Machine-learning estimates, not calculations

surrogate HSE06 predicts that a Ba–Al defect pair (Ba_Hf–Al_Hf) in o-hafnia (Pca2₁, #29) has a binding energy (neutral defects, positive means attraction) of 1.67 eV.
ML-estimated HSE06 predicts that an O–N defect pair (Oᵢ–Nᵢ) in monoclinic zirconium dioxide (remark: shallow levels aren't counted) has a (0/-1) level relative to the valence band maximum of 2.45 eV.